Crystal	Space group	Functional	Hole mass [m_e]
orthorhombic FeNi2Te3O14	P212121, no. 19	ML-r2SCAN+U	7.8
Rb6Mn3Cl14	P3	ML-r2SCAN+U+rVV10	20.4
Na2ZnPt2O6	C2/m	ML-r²SCAN	3.6
SrSeS2	C2/c	ML-r²SCAN	1.25